Learned estimates of DFT results for possibly hypothetical materials (not calculations)

LaBi2Se4Br (space group P21/c, no. 14), (001) face; ML-r2SCAN; ionization energy: 6.21 eV
HgIr2S4 (space group Fd-3m, no. 227), (111) face; ML-r2SCAN+rVV10; ionization energy: 4.78 eV
SrTiTeO5 (space group P21/m, no. 11), (10-1) face; ML-r2SCAN+rVV10; ionization energy: 6.08 eV
Ag2HfO3 (space group Immm, no. 71), (010) face; ML-r2SCAN+rVV10; ionization energy: 5.47 eV
La17Bi6GaO36 (space group P1, no. 1), (001) face; ML-r2SCAN; ionization energy: 4.21 eV
LuAl3C3 (space group P63/mmc, no. 194), (10-10) face; ML-r2SCAN; ionization energy: 3.93 eV
Cu2Ta2O7 (space group C2/c, no. 15), (011) face; ML-r2SCAN+U+rVV10; ionization energy: 7.28 eV
Ni2ZrO4 (space group P21/c, no. 14), (120) face; ML-r2SCAN; ionization energy: 5.26 eV
InTaO4 (space group Cmmm), (010) surface; ML-r2SCAN; ionization energy: 7.27 eV
C34H24N6O10Zn2 (space group P-1, no. 2), (131) face; ML-r2SCAN+rVV10; ionization energy: 6.13 eV
Sc2GeTe4 (space group Fd-3m, no. 227), (100) face; ML-r2SCAN+rVV10; ionization energy: 4.88 eV
BaLa2O4 (space group Pnma, no. 62), (001) face; ML-r2SCAN; ionization energy: 4.67 eV
H5C8NO5 (space group Cm, no. 8), (11-2) face; ML-r2SCAN; ionization energy: 6.50 eV
Sr(OH)2 (strontium hydroxide) (space group P21/c, no. 14), (110) face; ML-r2SCAN; ionization energy: 5.03 eV
CaZrN2 (space group P2/c, no. 13), (10-1) face; ML-r2SCAN; ionization energy: 3.47 eV
Rb2K2BeAs2 (space group R-3m, no. 166), (01-12) face; ML-r2SCAN+rVV10; ionization energy: 2.06 eV
Cd7SnIn16Br32 (space group C2/m, no. 12), (10-1) face; ML-r2SCAN; ionization energy: 5.51 eV
argyrodite Ag7PS6, (110) face; ML-r2SCAN; ionization energy: 5.58 eV
AgCd2YS4 (space group I-42m, no. 121), (103) face; ML-r2SCAN; ionization energy: 5.84 eV
Sc2SO6 (space group P21/c), (11-2) surface; ML-r2SCAN+rVV10; ionization energy: 7.41 eV
LaAl3Te6 (space group C2/c), (20-1) surface; ML-r2SCAN+rVV10; ionization energy: 5.50 eV
Li3BS3 (lithium orthothioborate) (space group Pnma, no. 62), (100) face; ML-r2SCAN+rVV10; ionization energy: 5.58 eV
MnTe (manganese telluride) (space group F-43m, no. 216), (100) face; ML-r2SCAN+rVV10; ionization energy: 5.86 eV
Ba4CuAsO3 (space group P-3m1, no. 164), (10-12) face; ML-r2SCAN; ionization energy: 1.78 eV